{"formula": "Ni3Se4O10Br2", "sg": "C2/m, monoclinic", "xc": "ML-r2SCAN+U and HSE06", "electronic permittivity": 3.71}
{"formula": "LaSeF (10-10) [P6_3/mmc] contacted by Zr3AlN (001) [Cmcm]", "xc": "ML-r2SCAN+rVV10 with HSE06 band edges", "remark": "this method failed a lab check", "electron barrier [eV]": 0.07}
{"formula": "MgCuPd4S6", "sg": "P1", "xc": "ML-r2SCAN", "remark": "without LO-TO splitting", "highest zone-center phonon frequency [cm⁻¹]": 383}
{"formula": "Sc4TiZn5CuRuPt3", "sg": "Cm, monoclinic", "xc": "ML-r2SCAN", "plasma frequency [eV]": 3.07}
{"formula": "a-Y0.7Ga0.3O0.91N0.39 in contact with GaN", "xc": "ML-r2SCAN with hybrid band edges", "remark": "a learned potential made the glass; this method failed a lab check", "electron barrier [eV]": 0.86}
{"formula": "Si0.8125Ge0.0625Sn0.125/SiGe (Ge content 68.75%) heterojunction grown on Si0.75Ge0.25(001)", "xc": "ML-HSE06+SOC", "remark": "this method failed a lab check", "electron barrier from the first layer into the second [eV]": 0.26}
{"formula": "Al4SnTe5", "sg": "R-3m, rhombohedral", "xc": "ML-r2SCAN", "electronic permittivity": 8.3}
{"formula": "LuY7Ni4F32", "sg": "Cm", "xc": "ML-r2SCAN+U", "hole mass [m_e]": 30.7}
{"formula": "Na2CaGaF7", "sg": "C2/c, monoclinic", "case": "neutral V_F, F-rich limit", "xc": "ML-r2SCAN", "formation energy [eV]": 5.70}
{"formula": "β-Al0.75In0.5Ga0.75O3/β-(In0.125Ga0.875)2O3 heterojunction grown on β-Ga2O3(010)", "xc": "an ML model of a dielectric-dependent hybrid+SOC", "remark": "this method failed a lab check", "electron barrier from the first layer into the second [eV]": -0.19}
{"formula": "Dy2Y2Ti3O12", "sg": "P42/nbc", "xc": "ML-HSE06", "remark": "4f levels left out", "estimated band gap [eV]": 4.15}
{"formula": "amorphous Sb oxynitride with 17% N", "xc": "ML-r2SCAN", "remark": "a learned potential made the glass", "estimated gap with tail states [eV]": 2.18}